Machine-learning estimates, not calculations

When the P6/mmm VB₂ (10-12)/P-4m2 AlInAs₂ (001) [zincblende (100)] interface is calculated with estimated r2SCAN+rVV10 (remark: this method failed a lab check: work of separation), the ideal work of separation is 2.32 J/m^2.

We ran estimated r2SCAN+rVV10 on the Pmmn RuB₂ (110)/P2₁/m HfTe₃ (001) interface and found that its ideal work of separation is 1.04 J/m^2.

We ran estimated r2SCAN+rVV10 on the Cmcm V₂B₃ (010)/P-6m2 TaN (10-11) interface and found that its ideal work of separation is 4.5 J/m^2.

When Cu (001) on Si-terminated Ti₃SiC₂ (0001) is calculated with estimated r2SCAN+rVV10 (remark: this method has passed no lab check, and failed one on pairs that react), the ideal work of separation is 3.35 J/m^2.

We ran estimated r2SCAN+rVV10 on the Fm-3m Au (110)/Pnma Co₂Si (001) interface and found that its ideal work of separation is 2.83 J/m^2.

We ran estimated r2SCAN+rVV10 on the Pm-3m NbRh₃ (100)/F-43m CdTe (110) interface (remark: this method failed a lab check: work of separation) and found that its ideal work of separation is 2.15 J/m^2.

We ran estimated r2SCAN+rVV10 on P-3m1 CaO2H2(0001) on Imma Zn2SnO4(101) [spinel (111)] and found that its ideal work of separation is 1.01 J/m^2.

When the Fm-3m Co₂FeAl (110)/Pm-3m HfRu (110) interface is calculated with estimated r2SCAN+rVV10, the ideal work of separation is 4.51 J/m^2.

We ran estimated r2SCAN+rVV10 on In (101) on Li₂CO₃ (001) (remark: this method failed a lab check: a work of adhesion's change between two substrates) and found that its ideal work of separation is 0.35 J/m^2.

We ran estimated r2SCAN+rVV10 on the Pnma GdScO₃ (001)/Cmc2₁ Sr₂Nb₂O₇ (010) interface and found that its ideal work of separation is 1.53 J/m^2.

When the Fm-3m Ag (110)/Pm-3m MgAg (111) interface is calculated with estimated r2SCAN+rVV10, the ideal work of separation is 2.33 J/m^2.

We ran estimated r2SCAN+rVV10 on the P6₃/mmc V₂AlC (10-10)/P6₃/mmc MoSe₂ (0001) interface (remark: this method failed a lab check: work of separation) and found that its ideal work of separation is 0.59 J/m^2.

When the P4/mmm TiAl (101)/Pm-3m YPt₃ (111) interface is calculated with estimated r2SCAN+rVV10, the ideal work of separation is 4.34 J/m^2.

When RuAl (110) on MoSi₂ (110) is calculated with estimated r2SCAN+rVV10 (remark: this method has passed no lab check, and failed one on pairs that react), the ideal work of separation is 4.51 J/m^2.

When the F-43m NiMnSb (111)/P2/c YTaO₄ (010) interface is calculated with estimated r2SCAN+rVV10 (remark: this method failed a lab check: work of separation), the ideal work of separation is 1.36 J/m^2.

When Ca (111) on ZnO (10−10) is calculated with estimated r2SCAN+rVV10 (remark: this method failed a lab check: a work of adhesion's change between two substrates), the ideal work of separation is 1.77 J/m^2.

When the P4₂/mnm GeO₂ (100)/Pm-3m CsAu (110) interface is calculated with estimated r2SCAN+rVV10, the ideal work of separation is 0.59 J/m^2.

We ran estimated r2SCAN+rVV10 on the Pm-3m NdB₆ (111)/Fm-3m VH₂ (111) interface and found that its ideal work of separation is 2.24 J/m^2.

We ran estimated r2SCAN+rVV10 on the Pm-3m ZrIr₃ (100)/Fm-3m YSe (100) interface and found that its ideal work of separation is 3.48 J/m^2.

We ran estimated r2SCAN+rVV10 on Ca(111) on Si-ended La2SiO5(010) (X1 oxyorthosilicate structure) (remark: this method failed a lab check: a work of adhesion's change between two substrates) and found that its ideal work of separation is 1.01 J/m^2.

We ran estimated r2SCAN+rVV10 on C2/m NbSb2(20-1) on Cmcm ZrSi2(010) and found that its ideal work of separation is 2.49 J/m^2.

We ran estimated r2SCAN+rVV10 on the Pnnm CrB₄ (001)/Fd-3m ZrW₂ (111) interface and found that its ideal work of separation is 5.67 J/m^2.

We ran estimated r2SCAN+rVV10 on Fd-3m NdPt2(110) on Cmcm Hf3AlN(010) and found that its ideal work of separation is 4.26 J/m^2.

When I4/mmm NbPd3(112) on Cmmm Ta5B6(010) is calculated with estimated r2SCAN+rVV10, the ideal work of separation is 4.94 J/m^2.

When the Pm-3m LaPd₃ (111)/P6₃/mmc Nb₂AlC (0001) interface is calculated with estimated r2SCAN+rVV10, the ideal work of separation is 3.83 J/m^2.

We ran estimated r2SCAN+rVV10 on the Pm-3m PdCu₃ (100)/Pm-3m VRh₃ (100) interface and found that its ideal work of separation is 5.02 J/m^2.

We ran estimated r2SCAN+rVV10 on the Pm-3n Nb₃Ge (100)/P4/nmm PaAs₂ (001) interface and found that its ideal work of separation is 2.45 J/m^2.

We ran estimated r2SCAN+rVV10 on P63mc Ru7B3(10-10) on P63/mmc La(0001) and found that its ideal work of separation is 3.99 J/m^2.

When the P-6m2 WC (10-11)/Fm-3m ScSb (100) interface is calculated with estimated r2SCAN+rVV10, the ideal work of separation is 2.27 J/m^2.

We ran estimated r2SCAN+rVV10 on P-62m Pd2Si(10-10) on F-43m ZnSe(110) (remark: this method failed a lab check: work of separation) and found that its ideal work of separation is 1.02 J/m^2.

When the P-3m1 MgI₂ (0001)/R-3m B (01-12) interface is calculated with estimated r2SCAN+rVV10, the ideal work of separation is 0.28 J/m^2.

When the Pm-3m Fe₄N (110)/Pnma Ni₂Si (100) interface is calculated with estimated r2SCAN+rVV10, the ideal work of separation is 4.82 J/m^2.